- YLuCu2O5 (yttrium lutetium copper oxide) (Pnma, no. 62): ML-r2SCAN distance to the next valence band of its spin 0.000 eV
- Ag3CoF7 (silver cobalt fluoride) (Cm, no. 8): ML-r2SCAN log moment slope with log volume 0.04
- CdCu2GeTe2Se2 (C2, no. 5), V(Cd), in the growth that favours it most: ML-r2SCAN with HSE06 band edges (remark: further charges may be stable) formation energy with Fermi level at valence band top (charge -1) 1.44 eV
- Li4LuSc3O9 (lithium lutetium scandium oxide) (P2_1, no. 4): ML-r2SCAN elastic constant (C11) 224 GPa
- amorphous W-N (43 at.% N, balance W, density 2.717 g/cm³): ML-r2SCAN+rVV10 (remark: a learned potential made the glass; the potential biases the coordination) mean coordination 5.6
- AgMgPdSb (silver magnesium palladium antimonide) (F-43m, no. 216): ML-r2SCAN formation energy with spin-orbit coupling -0.31 eV/atom
- MnFe15 (Pm-3m): ML-r2SCAN highest phonon frequency 319 cm-1
- K3LaCe2Te6 (potassium lanthanum cerium telluride) (C2/m, no. 12): ML-r2SCAN+rVV10 shifted to the HSE06 gap birefringence at 589 nm 0.161
- RbTcO4 (rubidium technetium oxide) (I4_1/a, no. 88), at 300 K: ML-r2SCAN lattice thermal conductivity (c) 0.68 W/(m K)
- Ru2HfCu (Fm-3m): ML-r2SCAN density 12.6 g/cm³
- SrCaSn2O6 (Cmcm): ML-r2SCAN longitudinal sound speed 6.86 km/s
- Pd2MnB2 (palladium manganese boride) (P4/mbm, no. 127): ML-r2SCAN elastic constant (C13) 151 GPa
- MnMoY2Si2N (Cm, no. 8): ML-r2SCAN Debye temperature 470 K
- Ni8RhSe15 (nickel rhodium selenide) (P1, no. 1): ML-r2SCAN+rVV10 volume 17.6 Å³ per atom
- Ir-Ni-Ag compound IrNi2Ag (I-4m2, no. 119): ML-r2SCAN spin polarisation at Fermi level -38 %
- La-Ni-Bi compound La4NiBi2 (I4/mmm, no. 139): ML-r2SCAN+rVV10 formation energy with spin-orbit coupling -0.78 eV/atom
- Cs4FrNaSb2 (P-6m2): ML-r2SCAN+rVV10 electron mass (along c) 0.202 m_e
- Gd3SbO (Pmna, no. 53): ML-r2SCAN largest spin moment within a sphere 7.06 μB
- ZrFeN (zirconium iron nitride) (Pnma, no. 62), (101)-oriented surface: ML-r2SCAN tensile surface stress averaged over directions 0.92 N/m
- AlAsF6 (R-3): ML-r2SCAN shifted to the HSE06 gap refractive index at 589 nm 1.57
- CdCsPO4 (Pnma, no. 62): ML-r2SCAN+rVV10 cohesive energy 4.63 eV/atom
- LaW4S8 (lanthanum tungsten sulfide) (P6_3/mmc, no. 194): ML-r2SCAN wavelength (dip in reflectance) 493 nm
- La3CrO6 (lanthanum chromium oxide) (Cmc2_1, no. 36): ML-r2SCAN largest longitudinal g 11 mV m/N
- cubic ZrN(100) on monoclinic TaON(100): ML-r2SCAN+rVV10 shortest distance across 2.09 Å